These calculated values have been blurred a little, so none is exact

Formula & Symmetry & System & Method & Remark & Result \\
\hline
gallium nitride (GaN) & - & N-Si pair (N$_{i}$–Si$_{Ga}$) & approximate DFT-HSE06 & - & pairing energy (positive if bound) for (Si$_{Ga}$-N$_{i}$)[+] formed from Si$_{Ga}$[+] + N$_{i}$[0] 0.6 eV \\
cadmium telluride (CdTe) & - & vacancy-In pair (V$_{Cd}$–In$_{Cd}$) & approximate DFT-HSE06 & - & pairing energy (positive if bound) for neutral pair from neutral constituents 1.42 eV \\
Si2N2O & Cmc21 & Ga migration by the interstitial mechanism, orthorhombic, charge +1 & approximate DFT-r2SCAN & - & E$_m$ along [0 0 1] 0.93 eV \\
zircon-type hafnium silicate & - & F-B pair (F$_{O}$–B$_{Si}$) & approximate DFT-HSE06 & - & (0/2-) charge transition level above the VBM 6.21 eV \\
β-gallium(III) oxide & C2/m & N hopping between interstitial positions, 3+ charge state & approximate DFT-r2SCAN & - & E$_m$ along [0 1 0] 0.56 eV \\
monoclinic HfO2 & P21/c & S on O's site next to interstitial O & approximate DFT-HSE06 & S_O–O_i(+6) has rearranged away from the named sites; S_O–O_i(+6) may not be converged; S_O–O_i(+4) has rearranged away from the named sites & (6+/4+) charge transition level above the VBM 0.69 eV \\
alpha-Al2O3 & R-3c & C on Al's site next to Mg on Al's site & approximate DFT-HSE06 & C_Al–Mg_Al(-4) has rearranged away from the named sites; the host may rearrange around C_Al–Mg_Al(-4); C_Al–Mg_Al(-4) may not be converged & (2-/4-) charge transition level above the VBM 6.25 eV \\
TiC & Fm-3m & Co migration by the vacancy mechanism, rock-salt, on Ti's site, paired with a vacancy of Ti & approximate DFT-r2SCAN & The search reached its limit of time before it had tried every likely hop, so a lower path is likelier than usual; The C atoms round a vacancy of Ti can bond to each other in many ways, of which a search meets only some & migration barrier in all three dimensions 6.12 eV \\
c-indium(III) oxide & - & vacancy-vacancy pair (V$_{O}$–V$_{In}$) & approximate DFT-HSE06 & the host may rearrange around v_In–v_O(+2) & (2+/-) charge transition level above the VBM 2.04 eV \\
carbon (C) & Fd$\bar{3}$m & H-Ge pair (H$_{i}$–Ge$_{C}$) & approximate DFT-HSE06 & - & pairing energy (positive if bound) for (Ge$_{C}$-H$_{i}$)[+] formed from Ge$_{C}$[0] + H$_{i}$[+] 0.24 eV \\
cubic boron arsenide & - & H interstitial (H$_{i}$) & approximate DFT-HSE06 & - & (+/0) charge transition level above the VBM 0.46 eV \\
beta-silicon nitride & - & P-C pair (P$_{Si}$–C$_{N}$) & approximate DFT-HSE06 & - & pairing energy (positive if bound) for (C$_{N}$-P$_{Si}$)[+] formed from C$_{N}$[0] + P$_{Si}$[+] 0.35 eV \\